# Properties predicted by machine learning for real and hypothetical materials

With ML-r2SCAN+rVV10, we obtain for C9H4N3OSTl (P2_1/c) a compression modulus of 14.9 GPa.

With ML-r2SCAN+rVV10, we obtain for glassy Sn$_{20.5}$Ga$_{10.1}$Sc$_{5.4}$O$_{64.1}$ (remark: a learned potential made the glass) a material density of 5.95 g cm⁻³.

With ML-r2SCAN+rVV10, we obtain for SrHfO$_{3}$(001) [Pnma] grown on Cu$_{2}$HgSiS$_{4}$(110) [Pmn2$_{1}$] (remark: this method failed a lab check) an interfacial work of separation of 0.79 J/m2.

With ML-DFT-r2SCAN, we obtain for the C–Sc exchange defect in C5 Hf3 Sc3 (C2/m) (charge: 0) a formation energy of a close antisite pair of 9.80 eV.

With ML-r2SCAN with HSE06 band edges, we obtain for the Ca$_\text{La}$ defect in F1 La3 Mo4 O16 (P-1) (remark: further charges may be stable) an acceptor ionization energy (0/1-) of 1.17 eV.

Calculations on P6/mmm HfB2(0001) on I4/mmm Ba4As2O(001), fit 3 with ML-r2SCAN+rVV10 with HSE06 band edges (remark: this method failed a lab check) yield an n-SBH of 0.60 eV.

With ML-r2SCAN+rVV10, we obtain for NiGe(101) [Pnma] grown on Al$_{5}$C$_{3}$N(0001) [P6$_{3}$/mmc] (remark: this method failed a lab check) an interfacial work of separation of 1.35 J/m2.

Calculations on Bi2 C1 Ca6 (P-3m1) with ML-DFT-r2SCAN yield a shear modulus μ of 22.4 GPa.

With ML-DFT-r2SCAN, we obtain for Ca8 Mg2 Zn1 (C2/m) a formation energy per atom of -0.03 eV atom⁻¹.

With ML-DFT-r2SCAN, we obtain for Eu2 Zn1 (I4/mmm) a ρ(300 K) of 35.6 uOhm cm.

Calculations on Ca5 Ni3 O12 S2 (P2$_{1}$/c) with ML-r2SCAN, quasi-harmonic to first order yield an average linear CTE at 300 K (r2SCAN) of 12.1 ppm/°C.

Calculations on HfTe2 (Fmm2) with ML-PBEsol with spin–orbit coupling yield a ρ(300 K) of 70 uOhm cm.

With an ML model of the study of adsorption in HSE06+D4 (starting from r2SCAN's structures), we obtain for the (10-1) surface plane of O9 Te1 W1 Y2 (Cm) an E$_{ads}$ of OH (HSE06+D4) of 1.37 eV.

With ML-r2SCAN+rVV10 with HSE06 band edges, we obtain for the Te$_\text{Sr}$ defect in ordered Sr$_{0.875}$Ca$_{0.125}$Te$_{0.875}$Se$_{0.125}$S$_{3}$ (P3m1) (in the growth that favours it most) (remark: further charges may be stable) a defect formation energy at mid-gap of 0.45 eV.

With ML-DFT-HSE06, we obtain for the S$_\text{Nb}$ defect in Nb1 Rb1 S2 (P-6m2) (remark: further charges may be stable) a transition level ε(1+/0) measured from the VBM of 0.14 eV.

Calculations on Fe6 Ti5 Zr1 (Cmmm) with ML-DFT-r2SCAN yield a formation energy per atom of -0.16 eV atom⁻¹.

Calculations on single-layer PdS$_{2}$ on a VS$_{2}$ electrode with ML-r2SCAN+rVV10 with HSE06 band edges (remark: this method failed a lab check) yield an n-SBH of 1.44 eV.

With ML-DFT-r2SCAN, we obtain for the (013) surface of Ag3Au2Sn (Fddd) an E$_{surf}$ of 0.74 J/m2.

With ML-DFT-r2SCAN, we obtain for Ag5 S4 Y1 (Immm) a compression modulus of 63 GPa.

With an ML model of the study of a defect (r2SCAN, against HSE06's band edges), we obtain for the Br$_\text{i}$ defect in Cu2 Hg1 Se4 Si1 (I-42m) (remark: further charges may be stable) an energy of formation of the defect with the Fermi energy at the gap centre, in the growth limit that favours it of 2.96 eV.

Calculations on the Sb–Mg exchange defect in Mg1 Sb4 (Im-3m) (charge: 0) with ML-DFT-r2SCAN yield a formation energy of a close antisite pair of 0.73 eV.

With ML-DFT-r2SCAN, we obtain for S4 Ta1 (P4/mcc) a shear modulus μ of 47.6 GPa.

With ML-r2SCAN+rVV10 with HSE06 band edges, we obtain for Co$_{2}$Si(100) [Pnma] on top of CuAlS$_{2}$(101) [I-42d] (remark: this method failed a lab check) an n-SBH of 1.89 eV.

With ML-r2SCAN+rVV10, we obtain for glassy silicon-carbon-nitrogen-fluorine (77 at.% Si, 5 at.% C, 11 at.% N and 7 at.% F, ρ = 2.010 g/cm³) (remark: a learned potential made the glass) a Young's modulus of 90 GPa.